Machine-learning estimates, not calculations

ML-predicted HSE predicts that F on C's site next to Pd on C's site in 4H-SiC [P63mc] (remark: shallow levels aren't counted) has a (0/-1) charge transition level above the VBM of 2.35 eV.